These calculated values have been blurred a little, so none is exact.

The short answer is that the approximate HSE06 binding energy (positive if they attract) (between neutral defects) for an aluminum–calcium defect pair (Al$_\text{Ga}$–Ca$_\text{Ga}$) in alpha-gallium nitride is -0.1 eV.
Approximate HSE06 | an aluminum–nitrogen defect pair (Al$_\text{Zn}$–N$_\text{O}$) in IGZO (P2/m, #10, ordered alloy structure) | binding energy (positive if they attract) (between neutral defects) | about 2.15 eV
Density functional theory with approximate HSE06 puts the binding energy (positive if they attract) (between neutral defects) for C on Si's site next to Sb on Si's site in zinc-blende SiGe (F-43m, an ordered alloy) (remark: C_Si–Sb_Si(+1) can rearrange into a lower defect; C_Si(0) can rearrange into a lower defect) at about 0.0 eV.
Question: For Ga on Zn's site next to N on O's site in wurtzite ZnO (P63mc), what is the binding energy (positive if they attract) (between neutral defects) in approximate HSE06? Answer: about 2.54 eV.
For Cl on O's site next to Hf on Ga's site in β-Ga2O3 (C2/m), the approximate HSE06 binding energy (positive if they attract) (between neutral defects) is about -0.53 eV.
In this work, the binding energy (positive if they attract) (between neutral defects) for Se on P's site next to Si on In's site in zinc-blende InP (F-43m) at the approximate HSE06 level is about -0.53 eV.
Method: approximate HSE06; property: binding energy (positive if they attract) (between neutral defects); structure: Cl on O's site next to Ga on Zn's site in wurtzite ZnO (P63mc); value: -0.99 eV.
For a phosphorus–vacancy defect pair (P$_\text{C}$–V$_\text{C}$) in 4H-silicon carbide (P6$_{3}$mc, #186), the binding energy (positive if they attract) (between neutral defects) expected from approximate HSE06 is about 1.96 eV.
